Machine-learning estimates, not calculations

Ti (0001)/BaO-terminated cubic perovskite-structured BaSnO3 (001) stack by surrogate r2SCAN+rVV10 (remark: this method failed a lab check: a work of adhesion's change between two substrates) -> W_sep 1.58 J/m^2